ML estimates for materials that may not exist (not calculations)

- neodymium oxide (0001) [P-3m1] with a molybdenum phosphide (0001) [P-6m2] overlayer: ML-r²SCAN+rVV10 with HSE06 band edges (remark: this method failed a lab check; 4f levels left out) electron barrier height 1.5 eV
- BaSrTc2P4O16 [P1]: ML-DFT (r2SCAN) CBM effective mass 20 mₑ